Approximate values from a learned model (not simulated directly).

ML-r2SCAN+rVV10 with HSE06 band edges predicts that orthorhombic Ca₃Ti₂O₇(100) on a tetragonal CuBSe₂(101) substrate has a valence band lineup (Ca₃Ti₂O₇ measured from CuBSe₂) of -2.11 eV.